Estimates, from a fitted model

For each compound: ML-estimated second-order elastic constant C44 [GPa]; ML-estimated Young's modulus [GPa]; ML-estimated Debye temperature θ_D [kelvin]
Zr3Sb4 52 127 280
RbRhBr4 7.8 18.8 130
VSi 126 285 650
B4.222C0.92N0.08 157 428 1400
Ba0.9Mn0.1 6.6 13.0 100
Fe2Ti2O7 79 221 610
ReGe 97 243 330
LaAlN2 87 184 480
Zn0.8Ni0.2 47.9 135 350
Cs2KBiBr6 6.7 18.4 130
BaGaGe2As3 24.7 64 250
GdCo4Sb8 56 152 310
FeO12 4.94 20.6 250
lithium chlorate (LiClO3) 13.4 38.6 350
KSb3O2F6 14.4 33.0 210
Mg3Al2Te12Si3 18.6 38.4 190